Estimates, from a fitted model

compound | ML-estimated low-frequency dielectric constant
KCaPO4 8.7
Ga3Cu2WO6 (gallium copper tungsten oxide) 13.1
SrMg(SiO3)2 7.8
Be2CdEr2O7 (beryllium cadmium erbium oxide) 14.1
Mg2Si2Ge3 23.2
ordered BaZr0.5Hf0.5O3 (P21/c, no. 14) 40.6
RbSCP 6.8
NBa2Se2ClO8 8.1
BaBi2S4 40.9
Sr2Si2NiO7 8.4
PdSiO3 5.5
Ba2Eu0.75Ho0.25NbO6 39.7
Sr2MgOsO6 (strontium magnesium osmium oxide) 15.5
Ba2La0.036Ta0.1Nb0.9InO6.05 30.2
CaICl 6.5
ErSiTaO6 17.1
Tm3ONSe2 16.2
Y0.98Ca0.02NiO3 (yttrium calcium nickel oxide) 21.3
Ba5Sm8Ca4O21 (barium samarium calcium oxide) (I4/m, no. 87) 22.0
Ba0.93Ca0.07ZrO3 (barium calcium zirconium oxide) 53
Bi0.14Y0.86VS4 14.1
Cs2SrP4O12 6.1
TaTiFeO6 (tantalum titanium iron oxide) 37.9
Ba3Ca2Ta4O15 35.3